Approximate values from a learned model for real and hypothetical materials (not first-principles results):

[ML-r2SCAN] Ga₃InP₄ (P-43m, no. 215): double refraction = 0.000
[ML-r2SCAN, of the electrons alone, at long wavelengths] AcScBSeClO7 (C2/m): double refraction = 0.112
[ML-HSE06] CrIrF₆ (P-1, no. 2): double refraction = 0.085
[ML-r2SCAN] Pb₃MnTi₂O₉ (Pmm2, no. 25): double refraction = 0.067
[ML-r2SCAN] BaSrAg2P2 (P-3m1): double refraction = 0.621
[ML-HSE06] HgMn2S3 (Fdd2): double refraction = 0.038
[ML-r2SCAN] Sc3AlN4 (Cmc21): double refraction = 0.068
[ML-r2SCAN] Fe₆WO₁₂ (R-3, no. 148): double refraction = 0.082
[ML-HSE06] SrScSiBO₆ (P2/m, no. 10): double refraction = 0.039
[ML-HSE06] CaAg₂SiSe₃S (P1, no. 1): double refraction = 0.225
[ML-r2SCANh, of the electrons alone, at long wavelengths] Si₂ThO₆ (Pbcn, no. 60): double refraction = 0.033
[ML-HSE06] YRhO₃ (Pnma, no. 62): double refraction = 0.107
[ML-HSE06] In₂Ag₂SeS₃ (P2₁/m, no. 11): double refraction = 0.093
[ML-r2SCAN] Mg2CuZnS4 (I-42m): double refraction = 0.203
[ML-HSE06] TlHoS₂ (R-3m, no. 166): double refraction = 0.116
[ML-PBE0, of the electrons alone, at long wavelengths] SrClF₃ (P-6m2, no. 187): double refraction = 0.253